crystal, symmetry, case, functional, remark, result
Ni8H7, Fm-3m, (2 1 0) surface, ML-RPBE, -, E_ads(O) from RPBE 0.15 eV
FrK5F6, C2/m, -, ML-r2SCAN meta-GGA, -, effective hole mass 6.6 m_e
CoAl(110)/KTaO3(110) (cubic perovskite type) stack, -, -, ML-r²SCAN+rVV10 with HSE06 band edges, -, n-SBH -0.30 eV
amorphous Zr27.1Nb3.4Ba3.4O66.1, -, -, ML-r²SCAN+rVV10, a learned potential made the glass, dens. 5.38 g cm⁻³
zinc germanium nitride, Pna2_1, (1 1 0) surface, ML-r²SCAN+rVV10, -, ionisation energy 5.43 eV
Mn10V3Zn3Co8, P4/nmm, -, ML-r2SCAN meta-GGA, -, average linear thermal expansivity at T = 300 K 12.4 ppm/°C
InNi2P4O14, Cm, -, ML-r²SCAN+U and HSE06, -, static dielectric constant κ 9.0
Yb2Cr2Ge3, C2/m, (1 0 0) surface, ML-r2SCAN meta-GGA, -, workfunction 3.80 eV
Ca4PdPt2, R-3m, -, ML-r2SCAN meta-GGA, -, intraband plasma frequency 3.05 eV
Sc4CoTe, P2_1/m, -, ML-r2SCAN meta-GGA, -, estimated VBM–CBM gap 0.00 eV
P4_2/mnm CoGa3(111)/P6_3/mmc MoSe2(0001) interface, -, -, ML-r²SCAN+rVV10 with HSE06 band edges, this method failed a lab check, n-SBH 0.52 eV
amorphous Si20.5La12Ti2.8O64.7, -, -, ML-r²SCAN+rVV10, a learned potential made the glass, Young modulus 73 GPa
amorphous La18Si15.8Mg3.8O62.4, -, -, ML-r²SCAN+rVV10, a learned potential made the glass, Young modulus 81 GPa
AsF5, I4/m, -, ML-r²SCAN+rVV10, -, estimated VBM–CBM gap 5.36 eV
Na2Sr3Pt, Cmmm, -, ML-r2SCAN meta-GGA, -, E_f -0.32 eV per atom
"AlSb/In0.25Al0.4375Ga0.3125As0.3125Sb0.6875, (001) orientation, at the in-plane lattice constant of InP", -, -, ML-HSE06 + spin-orbit coupling, this method failed a lab check, hole barrier from AlSb into In0.25Al0.4375Ga0.3125As0.3125Sb0.6875 -0.07 eV
Ca9Zn9Si6N4, Pmmm, (0 0 1) surface, ML-r2SCAN meta-GGA, -, γ_surf 1.00 J/m2
WGe2, I4/mmm, (100) surface, ML-RPBE, -, E_ads(H) from RPBE -0.30 eV
Sc9Cu5HgO18, P-4, -, ML-r²SCAN+U, -, estimated VBM–CBM gap 0.45 eV
Cu2FeAlO4, P2/c, -, ML-r²SCAN+U+rVV10, -, E_f -1.82 eV per atom
Ba2MgN2, P2_1/c, -, ML-r2SCAN meta-GGA, -, electron effective mass 0.65 m_e
amorphous Ge16Sb7Se77, -, -, ML-r²SCAN+D3, a learned potential made the glass, energy of formation -0.09 eV per atom
double perovskite Sr2YSbO6, -, "Zr substitutional on Y, growth conditions most conducive to defect formation", ML-r²SCAN with HSE06 band edges, further charges may be stable, ΔH_f (E_F = E_VBM + E_g/2) -0.34 eV
Y2Pt2Ga, Immm, -, ML-DFT (PBEsol), -, shear modulus 42.5 GPa